Machine-learning estimates for possibly hypothetical materials (not calculations):

Compound  Symmetry  Theory  Mean electron effective mass [m_e]
monoclinic Rb3Sr2USe6  C2/m  ML-r2SCAN+rVV10  7.5
monoclinic Sr4Al7AuC8  P2_1/m  ML-r²SCAN  0.50
trigonal Cs2CuBr2Cl2  P-31c  ML-r2SCAN+rVV10  9.8
monoclinic La2Dy4Cu2BiO6  P2_1/m  ML-r²SCAN  1.05